Predictions of a model fitted to DFT for materials that may not exist

ML-r2SCAN+rVV10 predicts that glassy ZrSe3 (remark: a learned potential made the glass) has an energy of formation of -0.92 eV/atom.
ML-r2SCAN+rVV10 predicts that glassy Si–Ti–Zr–O–N (23 at.% Si, 8 at.% Ti, 3.8 at.% Zr, 56 at.% O and 9.1 at.% N) (remark: a learned potential made the glass) has an energy of formation of -2.79 eV/atom.
ML-r2SCAN+rVV10 gives glassy Mg–Si–Al–O (26.9 at.% Mg, 10 at.% Si, 6.5 at.% Al and 56.6 at.% O) (remark: a learned potential made the glass) an energy of formation of -3.02 eV/atom.
ML-r2SCAN+rVV10 predicts that glassy Si–Sn–O (25.3 at.% Si, 8 at.% Sn and 66.7 at.% O) (remark: a learned potential made the glass) has an energy of formation of -2.62 eV/atom.
ML-r2SCAN+rVV10 gives glassy Ta–Y–O (16.9 at.% Ta, 16.3 at.% Y and 66.8 at.% O) (remark: a learned potential made the glass) an energy of formation of -3.46 eV/atom.
ML-r2SCAN+rVV10 gives glassy Ti–Ta–Nb–O (17.1 at.% Ti, 11.5 at.% Ta, 2.5 at.% Nb and 69 at.% O) (remark: a learned potential made the glass) an energy of formation of -3.15 eV/atom.
ML-r2SCAN+rVV10 predicts that glassy In–Hf–O (26 at.% In, 11.7 at.% Hf and 62.3 at.% O) (remark: a learned potential made the glass) has an energy of formation of -2.44 eV/atom.
ML-r2SCAN+rVV10 gives glassy B–Si–Zn–O (21.9 at.% B, 10.9 at.% Si, 6.2 at.% Zn and 60.9 at.% O) (remark: a learned potential made the glass) an energy of formation of -2.53 eV/atom.
ML-r2SCAN+rVV10 predicts that glassy Mg–Hf–Ge–O (22.4 at.% Mg, 16.3 at.% Hf, 2 at.% Ge and 59.2 at.% O) (remark: a learned potential made the glass) has an energy of formation of -3.25 eV/atom.
ML-DFT (r2SCAN) predicts that amorphous Ta78P22 (remark: a learned potential made the glass) has an energy of formation of -0.30 eV/atom.
ML-r2SCAN+rVV10 gives glassy Sc–Y–Si–Al–O–N (19.8 at.% Sc, 14.6 at.% Y, 7.5 at.% Si, 2.2 at.% Al, 28 at.% O and 28 at.% N) (remark: a learned potential made the glass) an energy of formation of -2.63 eV/atom.
ML-r2SCAN+rVV10 predicts that amorphous Hf66Sr24Al10 oxynitride with 50% N (remark: a learned potential made the glass) has an energy of formation of -2.55 eV/atom.
ML-r2SCAN+rVV10 gives glassy Te–Si–Zn–O (19.7 at.% Te, 12.5 at.% Si, 1.7 at.% Zn and 66.1 at.% O) (remark: a learned potential made the glass) an energy of formation of -1.78 eV/atom.
ML-r2SCAN+rVV10 gives glassy Bi–Ca–O (35.1 at.% Bi, 6.2 at.% Ca and 58.8 at.% O) (remark: a learned potential made the glass) an energy of formation of -1.48 eV/atom.
ML-r2SCAN+rVV10 predicts that glassy Al–Hf–La–Si–O–N (19.5 at.% Al, 13.9 at.% Hf, 2.2 at.% La, 1.9 at.% Si, 59.4 at.% O and 3.1 at.% N) (remark: a learned potential made the glass) has an energy of formation of -3.33 eV/atom.
ML-r2SCAN+rVV10 gives glassy PTeS (atomic ratio P:Te:S = 8:44:48) (remark: a learned potential made the glass) an energy of formation of 0.07 eV/atom.
ML-r2SCAN+rVV10 predicts that glassy Ta–Hf–Sc–Si–O (18 at.% Ta, 6.8 at.% Hf, 4.3 at.% Sc, 1.9 at.% Si and 68.9 at.% O) (remark: a learned potential made the glass) has an energy of formation of -3.26 eV/atom.
ML-r2SCAN+rVV10 gives glassy Ta–Nb–Al–O (24.3 at.% Ta, 2.6 at.% Nb, 2.3 at.% Al and 70.8 at.% O) (remark: a learned potential made the glass) an energy of formation of -3.02 eV/atom.
ML-r2SCAN+rVV10 predicts that glassy Si–Zr–O–N (28.5 at.% Si, 10 at.% Zr, 30.8 at.% O and 30.8 at.% N) (remark: a learned potential made the glass) has an energy of formation of -2.10 eV/atom.
ML-r2SCAN+rVV10 predicts that amorphous B37N63 at 2.188 g/cm³ (remark: a learned potential made the glass) has an energy of formation of -0.92 eV/atom.
ML-r2SCAN+rVV10 gives glassy In–Sr–Zn–O (16.9 at.% In, 16.5 at.% Sr, 12.4 at.% Zn and 54.2 at.% O) (remark: a learned potential made the glass) an energy of formation of -2.13 eV/atom.
ML-r2SCAN+rVV10 predicts that amorphous Si27Ge27Se46 (remark: a learned potential made the glass) has an energy of formation of -0.15 eV/atom.
ML-r2SCAN+rVV10 predicts that glassy Zn–In–Ga–W–O (21.8 at.% Zn, 10.7 at.% In, 7.7 at.% Ga, 2.6 at.% W and 57.2 at.% O) (remark: a learned potential made the glass) has an energy of formation of -1.77 eV/atom.
ML-r2SCAN+rVV10 gives amorphous Nb77In23 oxide (remark: a learned potential made the glass) an energy of formation of -2.68 eV/atom.
ML-r2SCAN+rVV10 predicts that glassy Si–Al–B–Zr–O–N (17 at.% Si, 10.1 at.% Al, 8.1 at.% B, 5.3 at.% Zr, 35.1 at.% O and 24.4 at.% N) (remark: a learned potential made the glass) has an energy of formation of -2.20 eV/atom.
ML-r2SCAN+rVV10 predicts that glassy Si–Mg–O–N (29.4 at.% Si, 9.3 at.% Mg, 47.8 at.% O and 13.5 at.% N) (remark: a learned potential made the glass) has an energy of formation of -2.50 eV/atom.
ML-r2SCAN+rVV10 gives amorphous Sn34In33Al33 oxide (remark: a learned potential made the glass) an energy of formation of -2.20 eV/atom.
ML-r2SCAN+rVV10 gives amorphous Ta58Ge42 oxynitride with 44% N (remark: a learned potential made the glass) an energy of formation of -1.78 eV/atom.
ML-DFT (r2SCAN) predicts that glassy TiNiN (atomic ratio Ti:Ni:N = 53:18:29) (remark: a learned potential made the glass) has an energy of formation of -1.02 eV/atom.
ML-r2SCAN+rVV10 predicts that glassy SiC0.724 (ρ = 2.449 g/cm³) (remark: a learned potential made the glass) has an energy of formation of 0.29 eV/atom.
ML-r2SCAN+rVV10 gives glassy SiB:H (59 at.% Si, 32 at.% B and 9 at.% H, ρ = 2.191 g/cm³) (remark: a learned potential made the glass) an energy of formation of 0.28 eV/atom.
ML-r2SCAN+rVV10 gives glassy SiN1.632 (ρ = 2.994 g/cm³) (remark: a learned potential made the glass) an energy of formation of -1.03 eV/atom.